{"formula": "Fe2RePd", "sg": "P4/mmm", "xc": "ML-r²SCAN", "interband ε_2 at 0.75 eV": 75}
{"formula": "Ag2SnTe2Se", "sg": "Cmc21", "xc": "ML-r2SCAN+rVV10", "interband ε_2 at 0.75 eV": 5.6}
{"formula": "Ca₂Pt₂Sr", "sg": "Cmc2₁", "xc": "ML-r²SCAN", "interband ε_2 at 0.75 eV": 40.4}
{"formula": "ordered Hf₁.₅Ti₂.₅CoSn", "sg": "Pmc2₁", "xc": "ML-r²SCAN", "interband ε_2 at 0.75 eV": 43.5}